Estimated by a model fitted to DFT

Task: estimate the ML-predicted r2SCAN+rVV10 result for SrMg2Sb2(0001) (P-3m1) covered by ZrAl3(001) (I4/mmm) (remark: this method failed a lab check: work of separation).
Answer: W_sep 1.15 J/m²

Task: estimate the ML-predicted r2SCAN+rVV10 result for Ni2In3(10-10) (P-3m1) covered by Y4C5(010) (Pbam).
Answer: W_sep 2.14 J/m²

Task: estimate the ML-predicted r2SCAN+rVV10 result for PbS(110) (Fm-3m) covered by InAs(100) (F-43m).
Answer: W_sep 0.76 J/m²

Task: estimate the ML-predicted r2SCAN+rVV10 result for Bi2Te3(0001) (R-3m) covered by HgPo(100) (Fm-3m) (remark: this method failed a lab check: work of separation).
Answer: W_sep 0.33 J/m²

Q: What does ML-predicted r2SCAN+rVV10 give for Pm-3m HoRh(110) on Pnnm CaCl2(110) (remark: this method failed a lab check: work of separation)?
A: The W_sep is 0.68 J/m².

Q: What does ML-predicted r2SCAN+rVV10 give for CaO(100) (Fm-3m) covered by RuO2(100) (P4_2/mnm) (remark: this method failed a lab check: work of separation)?
A: The W_sep is 0.65 J/m².

Task: estimate the ML-predicted r2SCAN+rVV10 result for BaBr2(001) (Pnma) covered by Pm(0001) (P6_3/mmc) (remark: this method failed a lab check: work of separation).
Answer: W_sep 0.91 J/m²

Q: What does ML-predicted r2SCAN+rVV10 give for Pbam Ru5Si3(110) on R-3m TlBiS2(0001) (remark: this method failed a lab check: work of separation)?
A: The W_sep is 0.9 J/m².

Q: What does ML-predicted r2SCAN+rVV10 give for Cu3TaSe4(110) (P-43m) covered by Hf3AlN(010) (Cmcm) (remark: this method failed a lab check: work of separation)?
A: The W_sep is 2.59 J/m².

Q: What does ML-predicted r2SCAN+rVV10 give for CaSnO3(10-14) (R-3) covered by PtP2(110) (Pa-3)?
A: The W_sep is 1.48 J/m².

Q: What does ML-predicted r2SCAN+rVV10 give for VB2(10-11) (P6/mmm) covered by Sn(101) (I4_1/amd)?
A: The W_sep is 1.64 J/m².

Task: estimate the ML-predicted r2SCAN+rVV10 result for P42/mnm TaO2(100) on Pm-3n Nb3Ge(110).
Answer: W_sep 2.3 J/m²